Predictions of a model fitted to DFT for known or invented materials

Crystal, Symmetry, System, Theory, Surface energy per unit area [J/m²]
MgZnAs2, P21/c, (100) surface, ML-r2SCAN+rVV10, 0.6
tetragonal BaTe₂O₃, "I4/mmm, No. 139", (001) surface plane, ML-r2SCAN, 0.1
orthorhombic Ac₂S₃ (actinium sulfide), "Pbcn, No. 60", (001) surface plane, ML-r2SCAN, 0.7
tetragonal ScFe₂Ga₅, "I4/mmm, No. 139", (100) surface plane, ML-r2SCAN, 1.3
monoclinic TlAlGe₂O₇, "P2₁/c, No. 14", (10-4) surface plane, ML-r2SCAN, 1.0
monoclinic K₂Ti₆O₁₃ (potassium hexatitanate), "C2/m, No. 12", (021) surface plane, ML-r2SCAN, 0.8
tetragonal MgZnCd₂Te₄, "I-42m, No. 121", (001) surface plane, ML-r2SCAN+rVV10, 0.5
monoclinic Ag₂CdIn₂S₅, "Cm, No. 8", (010) surface plane, ML-r2SCAN+rVV10, 0.6
NaCa3SnS3, Pban, (001) surface, ML-r2SCAN, 0.4
CsFe4Si3, P4/mmm, (001) surface, ML-r2SCAN+rVV10, 0.4
monoclinic CsLiSi₂O₅, "P2₁, No. 4", (101) surface plane, ML-r2SCAN, 0.6
Ba5Sn2N6, C2/c, (10-1) surface, ML-r2SCAN, 0.6